Machine-learning estimates for possibly hypothetical materials

According to ML-DFT-r2SCAN, Co-Nb-Hf-Si metallic glass (30 at.% Nb, 18 at.% Hf and 6 at.% Si, balance Co) (remark: a learned potential made the glass) has an energy of formation ΔEf of -0.1 eV atom⁻¹.